# Properties predicted by machine learning for real and hypothetical materials

Crystal, Method, Remark, Electron injection barrier [eV]
Ti3Cu4 on GaN(000-1), ML-r²SCAN with HSE06 band edges, this method failed a lab check, 0.54